Values estimated by a neural network for possibly hypothetical materials (not first-principles results)

[ML-DFT-r2SCAN] SnCa4P4 (No. 20): shear modulus = 29.2 GPa
[ML-DFT-HSE06] PdAlSeS glass (atomic ratio Pd:Al:Se:S = 21:9:12:58) (remark: a learned potential made the glass): predicted gap without tail states = 2.21 eV
[ML-r²SCAN+rVV10] RhTe(10-10) grown on YScO3(100) (remark: this method failed a lab check): work of separation = 0.55 J/m²
[ML-r²SCAN+U] Co2ScAsO6 (R3): bulk modulus = 186 GPa
[ML-r²SCAN+rVV10 with HSE06 band edges] Sr2B2O5(001) on BiGaO3(001), fit 2: valence offset (film less substrate) = -0.77 eV
[ML-DFT-r2SCAN] SrZn2O3 (Cmc21): hole mass = 2.41 m_e
[ML-DFT-r2SCAN] Re impurity in Al at T = 400 K: free energy of segregation to grain boundaries = -0.31 eV
[ML-DFT-r2SCAN] Cu6Zn2AlHf3O12 (No. 2): predicted band gap = 0.59 eV
[ML-PBEsol + spin-orbit coupling] PtNi4Zr (No. 216): resistivity at 300 K = 25.3 μΩ cm
[ML-r²SCAN with HSE06 band edges] V/diamond(110) metal-semiconductor junction (remark: this method failed a lab check): electron barrier = 4.32 eV
[ML-r²SCAN+rVV10] Cu2CaGeSe4 (I-42m), at 300 K: isotopically pure lattice thermal conductivity = 1.22 W/(m K)
[ML-GW (G0W0@r²SCAN)] Na3LiBeCSeO8 (P21/c): predicted band gap = 7.89 eV
[ML-RPBE] IrTi3(110) surface (No. 225): adsorption energy of O by RPBE = -3.01 eV
[ML-r²SCAN with HSE06 band edges] C5H12ClNO (P21/c), interstitial O (remark: further charges may be stable): transition level above valence band (+1/0) = 0.86 eV
[ML-DFT-HSE06] Rh3Pt3Rb4Se8 (No. 9): predicted band gap = 0.60 eV
[ML-DFT-r2SCAN] CoRe3Te8Rh5 (No. 136): bulk modulus = 67 GPa